Surrogate-model predictions

According to ML-estimated r²SCAN+rVV10, P-62m Pd2Si(0001) on P21/c MoO2(100) has a work of separation of 1.56 J/m2. According to ML-estimated r²SCAN+rVV10, BaAg5(10-10) deposited on lead sulfide (100) (remark: this method failed a lab check: work of separation) has a work of separation of 1.18 J/m2. According to ML-estimated r²SCAN+rVV10, sodium(100) deposited on iridium triarsenide (100) (remark: this method failed a lab check: work of separation) has a work of separation of 1.53 J/m2. According to ML-estimated r²SCAN+rVV10, iron(110) deposited on silver metagermanate (001) (remark: this method failed a lab check: work of separation) has a work of separation of 2.58 J/m2.